Approximate values from a learned model (not first-principles results):

hexagonal Bi2Co3La [P6/mmm, hexagonal] | ML-r²SCAN | stiffness coefficient c44 31.6 GPa
tetragonal As2OSr4 [I4/mmm, tetragonal] | ML-r²SCAN | h⁺ polaron binding energy 64 meV
K2BaCu2O3 [Amm2] | ML-r2SCAN+U | highest magnetic moment on any atom 0.73 μB
triclinic Al3Li7Mn3O16Ru [P1, triclinic] | ML-r2SCAN+U | crystallographic density D_x 4.12 g/cm³